Approximate values from a learned model (not simulated directly)

Formula	Symmetry	Functional	Result
CeNi7Ag4	P-1	ML-r2SCAN	Young modulus 128 GPa
monoclinic Mg1 O9 Sb2 Sr3	P2_1/c	ML-r2SCAN	mass density 5.83 g/cm^3